Surrogate-model predictions

{"formula": "SiC", "sg": "F-43m", "case": "sulfur migration by the vacancy mechanism, 3C, on Si's site, paired with a vacancy of Si, charge +2", "xc": "estimated r2SCAN", "kinetic barrier to long-range diffusion [eV]": 6.05}
{"formula": "monoclinic HfO2", "sg": "P21/c", "case": "B_Hf-Ba_Hf complex", "xc": "ML-estimated HSE06", "binding energy (positive if they attract) (B_Hf(-1) + Ba_Hf(-2) → B_Hf–Ba_Hf(-3)) [eV]": 0.98}
{"formula": "α-quartz SiO2", "case": "Ca on Si's site next to interstitial Cu", "xc": "surrogate HSE06", "binding energy (attraction positive) for Ca_Si(0) + Cu_i(+1) → Ca_Si–Cu_i(+1) [eV]": 2.85}
{"formula": "β-Ga2O3", "case": "interstitial vanadium diffusion, q = +2", "xc": "estimated r²SCAN", "migration barrier [eV]": 0.88}